However they are worded, all statements below give machine-learned estimates of the named method's results, not calculations or measurements. Some random noise has been added.

When Cu(111)/corundum-structured In2O3(01-12) with manganese at 0.81 monolayer coverage between film and substrate (remark: not checked against measurements) is treated with ML-predicted r2SCAN, the separation energy per unit area (after relaxation, impurity kept on the side that minimizes the energy) is about 2.01 J m-2.
For the interface between In(101) and Ta-terminated tungsten carbide-structured TaN(0001) containing sulfur at a coverage of 1 ML (remark: not checked against measurements), we find the ML-predicted r2SCAN relaxed separation work to be 0.19 J m-2.
The ML-predicted HSE06 functional places the binding energy for neutral pair from neutral constituents (> 0 is attractive) for a N substitutional on Ge adjacent to an interstitial Cr atom in zincblende SiGe (F-43m, chemically ordered alloy) at 2.1 eV.
Using ML-predicted r2SCAN, we find that the segregation energy (negative when the best interface site is more stable than a site inside the semiconductor) for the amorphous Al2O3/Si(001) heterointerface hosting substitutional arsenic (remark: an idealized interface; a learned potential made the glass) is about -0.69 eV.
Q: What is the ML-predicted HSE06 binding energy for neutral defects (positive = bound) for the complex formed by cobalt at an interstitial site and hydrogen at an interstitial site (Co_i–H_i) in zinc-blende Si0.5Ge0.5 (F-43m, no. 216, alloy with ordered site occupancy)? A: about 1.91 eV.
Based on ML-predicted HSE06, the pair stabilization energy (energy saved by combining two neutral defects into a neutral complex) for phosphorus substituting for Mo and the Co_Te substitutional defect in adjacent positions in the MoTe2 monolayer lattice is estimated at 1.76 eV.
For reference, the ML-predicted HSE06 E_bind for neutral pair from neutral constituents (isolated defects minus complex) for a pair made of cadmium on a lattice site and nitrogen on a lattice site in Si-I is 2.4 eV.
In the case of Zr-site Pt complexed with Hf-site Pt in monoclinic HfZrO4 (hafnium zirconium oxide) (Pc, ordered alloy phase), the pairing energy (isolated defects minus complex) for neutral pair from neutral constituents from ML-predicted HSE06 is 1.15 eV.
Question: For an interface holding a sheet density of 2.2e14 nitrogen atoms per cm² between Co(0001) and tetragonal zirconia-structured ZrO2(101) (remark: not checked against measurements), what is the relaxed separation energy per unit area in ML-predicted r2SCAN? Answer: 1.3 J m-2.
Applied to the Ag(001)-on-Ti-terminated Ti2SC(0001) interface carrying nitrogen at a coverage of 0.85 ML (remark: not checked against measurements), ML-predicted r2SCAN gives the work of separation (relaxed separated slabs minus the joined interface, per unit area, with the impurity on its preferred side) as 1.0 J m-2.
The entry for a Co–Na defect pair (Co_{Ge}–Naᵢ) in zinc-blende SiGe (an ordered alloy) records the ML-predicted HSE06 binding energy Eb (neutral pair from neutral constituents, > 0 is attractive) as 1.2 eV.
